| Compound | Functional | Remark | Elastic modulus [GPa] |
|---|---|---|---|
| amorphous Ge52Te28Mg20 | ML-r2SCAN+rVV10 | a learned potential made the glass | 52 |